Values estimated by a neural network (not simulated directly):

With ML-r2SCAN, we obtain for Tl$_{3}$O$_{2}$Se$_{2}$ [C2/m] a wavelength of the dip in reflectivity of 547 nm.

With ML-r2SCAN, we obtain for Ca2Pt3Al9 [C2/c] a 550 nm reflectance of 53.6 %.

Calculations on ordered Mg$_{0.25}$Cd$_{0.75}$S [P-4m2] with ML-r2SCAN yield a m$_{e}$* along c of 0.213 m0.

Calculations on Mo$_{3}$Fe$_{8}$ [C2/m] with ML-r2SCAN yield an interband ε$_{2}$ at 5 eV of 9.7.